Calculated results with some random noise added

monoclinic HfO2 in P21/c, substitutional Al on the Hf site adjacent to Y on the Hf sublattice; approximate HSE06 (remark: the host may rearrange around Al_Hf–Y_Hf(0); the host may rearrange around Al_Hf(+1); the host may rearrange around Y_Hf(+1)); binding energy at E_F = the host's own trapped hole's level 1.1 eV
HfZrO4 in Pc, Al in place of one Hf atom paired with Al replacing a Zr atom, an ordered alloy; approximate HSE06; binding energy for Al_Hf(-1) + Al_Zr(-1) → Al_Hf–Al_Zr(-2) 0.09 eV